Surrogate-model predictions

We ran ML-predicted HSE06 on Mg incorporated on the Ge sublattice paired with Br incorporated on the O sublattice in quartz-type germanium oxide (remark: shallow levels aren't counted) and found that its (+2/+1) double donor level above the valence band is 0.44 eV.